scandium carbodiimide (R-3c, No. 167), scandium diffusion via vacancies, ion charge: 3, path: the easiest by ML-r2SCAN on a learned potential's paths => migration barrier 1.83 eV
MgIrTaO6 (P42nm), (100) surface by an ML model of the study of adsorption in HSE06+D4 (starting from r2SCAN's structures) => adsorption energy of H by HSE06+D4 -1.72 eV
Ni3As (I4/mmm), (112) surface by an ML model of the study of adsorption in HSE06+D4 (starting from r2SCAN's structures) => adsorption energy of S by HSE06+D4 -1.75 eV
beryllium telluride (001) contacted by HfW$_2$ by ML-r²SCAN => interface energy 1.12 J/m²